Mo4As3H (10-11) in P6_3/mmc, #194 by ML-GGA-PBEsol => surface energy 1.8 J/m²
La-Ni-Ir compound La8NiIr5 in I-4, #82, (123)-oriented surface by ML-r²SCAN => surface energy 0.9 J/m²
SrSiBH (11-20) in P3m1, #156 by ML-r²SCAN => surface energy 1.1 J/m²
francium arsenide Fr3As in P6_3/mmc, #194, (0001)-oriented surface by ML-r²SCAN+rVV10 => surface energy 0.2 J/m²
sodium protactinium neptunium nitride Na3Pa2NpN6 in C2/m, #12, (20-1)-oriented surface by ML-r²SCAN => surface energy 0.8 J/m²
V-Ta-Co compound VTaCo6 in Fm-3m, #225, (100)-oriented surface by ML-r²SCAN => surface energy 2.7 J/m²
Zr-Ni-Ga compound ZrNi2Ga3 in P6/mmm, #191, (10-10)-oriented surface by ML-r²SCAN => surface energy 1.5 J/m²
yttrium niobium cobalt antimonide YNbCo2Sb2 in P-4m2, #115, (111)-oriented surface by ML-r²SCAN+rVV10 => surface energy 1.9 J/m²
Y-Ru compound Y5Ru2 in I4_1/acd, #142, (310)-oriented surface by ML-r²SCAN => surface energy 1.1 J/m²
holmium thorium boride HoThB24 in Cmcm, #63, (023)-oriented surface by ML-r²SCAN => surface energy 2.5 J/m²
Ni3AgSi6 in R-3m, (0001) surface by ML-r²SCAN => surface energy 1.1 J/m²
calcium gallium germanide CaGaGe3 in Pm-3n, #223, (210)-oriented surface by ML-GGA-PBEsol => surface energy 0.5 J/m²
Tb-Pt-Sn compound TbPt2Sn in P6_3/mmc, #194, (0001)-oriented surface by ML-r²SCAN => surface energy 1.4 J/m²
magnesium manganese titanium oxide MgMnTi3O8 in P6_3mc, #186, (11-20)-oriented surface by ML-r²SCAN+U => surface energy 1.1 J/m²
bismuth indium gallium selenide BiIn2GaSe6 in P2_1/m, #11, (100)-oriented surface by ML-r²SCAN+rVV10 => surface energy 0.3 J/m²
Zr2CuGe4 in Cmcm, (151) surface by ML-r²SCAN => surface energy 1.5 J/m²
Cd5TeSe4 in Cm, (010) surface by ML-r²SCAN+rVV10 => surface energy 0.4 J/m²
magnesium platinum antimonide MgPt5Sb in P4/mmm, #123, (103)-oriented surface by ML-r²SCAN => surface energy 1.5 J/m²
CaNiSnO4 in Imma, (110) surface by ML-r²SCAN => surface energy 1.0 J/m²
lithium protactinium sulfide Li5PaS5 in C2/m, #12, (10-1)-oriented surface by ML-r²SCAN => surface energy 0.4 J/m²
Rb6Si10O23 in P-62m, (11-21) surface by ML-r²SCAN+rVV10 => surface energy 1.3 J/m²
TaPt2O6 in P42/mnm, (102) surface by ML-GGA-PBEsol => surface energy 1.2 J/m²
nickel chromium sulfide NiCr11S16 in P-1, #2, (011)-oriented surface by ML-r²SCAN => surface energy 0.7 J/m²
dysprosium ruthenium boride Dy2RuB6 in Pbam, #55, (041)-oriented surface by ML-r²SCAN => surface energy 2.3 J/m²